Estimates for ideal, clean interfaces

formula  theory  remark  work of separation [J/m²]
cubic TmMg (110)/fcc Cu (100) junction  ML-estimated r2SCAN+rVV10  -  3.02
trigonal TiTe2 (0001)/cubic Rb2Se (111) junction  ML-estimated r2SCAN+rVV10  this method failed a lab check: work of separation  0.25
CsCl-type PrMg (110)/fluorite-type PtIn2 (110) junction  ML-estimated r2SCAN+rVV10  -  2.15
P6/mmm YCu5(0001) on P4/nmm ZrS(001)  ML-estimated r2SCAN+rVV10  -  1.58
Fm-3m ZrN(100) on P213 FeSi(100)  ML-estimated r2SCAN+rVV10  this method failed a lab check: work of separation  3.82
cubic RbI (100)/cubic BaF2 (111) junction  ML-estimated r2SCAN+rVV10  -  0.21
tetragonal ZrSiSe (001)/cubic ZnTe (110) junction  ML-estimated r2SCAN+rVV10  this method failed a lab check: work of separation  0.22
CsCl-type TiTc (100)/inverse perovskite K3AuO (110) junction  ML-estimated r2SCAN+rVV10  this method failed a lab check: work of separation  1.43
P63/mmc MoS2(0001) on F-43m AlSb(111)B  ML-estimated r2SCAN+rVV10  -  0.26
P21/m MoTe2(001) on I4/m Ti5Te4(100)  ML-estimated r2SCAN+rVV10  -  0.21
ζ-Fe2N-type W2C (111)/cubic RuGe (100) junction  ML-estimated r2SCAN+rVV10  this method failed a lab check: work of separation  3.94
P63/mmc Ti2GaC(0001) on Cmcm VB(001)  ML-estimated r2SCAN+rVV10  -  4.93
Fd-3m ZrW2(110) on Pnma Ca3SiO(100)  ML-estimated r2SCAN+rVV10  this method failed a lab check: work of separation  1.84
Fm-3m Al(100) on P213 RhSi(110)  ML-estimated r2SCAN+rVV10  -  2.15
cubic Ge (110)/tetragonal SrTiN2 (001) junction  ML-estimated r2SCAN+rVV10  -  0.77
I-42m V3S(110) on Pm-3m Cu3Au(110)  ML-estimated r2SCAN+rVV10  -  2.74
hexagonal TiSe (10-10)/bct In (110) junction  ML-estimated r2SCAN+rVV10  -  0.84
trigonal Ta2C (01-11)/orthorhombic Ni2Si (100) junction  ML-estimated r2SCAN+rVV10  -  3.99
R-3m PdCoO2(0001) on Pnma PdGe(011)  ML-estimated r2SCAN+rVV10  -  3.7
tetragonal NbRu (110)/face-centered cubic Rh (100) junction  ML-estimated r2SCAN+rVV10  -  6.13
Fm-3m Th(100) on P4/mmm MnPt(101)  ML-estimated r2SCAN+rVV10  -  3.14
inverse perovskite K3AuO (110)/B3 AlSb (110) junction  ML-estimated r2SCAN+rVV10  -  0.37
Pm-3m YPt3(110) on P-4m2 InGaAs2(112) [zincblende (110)]  ML-estimated r2SCAN+rVV10  this method failed a lab check: work of separation  3.04
P312 SrGeTeO6(0001) on Pnma GdAlO3(110)  ML-estimated r2SCAN+rVV10  -  1.91
α-Ti2Se (010)/face-centered cubic Rh (111) junction  ML-estimated r2SCAN+rVV10  -  4.39
cubic ScPd3 (100)/rhombohedral Pd20Te7 (11-20) junction  ML-estimated r2SCAN+rVV10  -  3.14
P63/mmc Ru(10-10) on Fm-3m Pd(100)  ML-estimated r2SCAN+rVV10  -  4.84
cubic TmMg (110)/Th3P4-type Th3Sb4 (110) junction  ML-estimated r2SCAN+rVV10  this method failed a lab check: work of separation  1.76
hexagonal Pm (0001)/hexagonal Ta2AlC (0001) junction  ML-estimated r2SCAN+rVV10  -  3.42
hexagonal MoS2 (0001)/NaCl-type KI (110) junction  ML-estimated r2SCAN+rVV10  -  0.21
tetragonal NiF2 (110)/4H-CdBr2 (0001) junction  ML-estimated r2SCAN+rVV10  -  0.21
P-6m2 GaSe(0001) on I41/a CaWO4(112)  ML-estimated r2SCAN+rVV10  -  0.25